Machine-learning estimates, not calculations

ML-estimated HSE06 run on β-Ga2O3, complex of In in place of one Ga atom and a Mo atom occupying a Ga site finished: binding energy of the 0 complex = 0 eV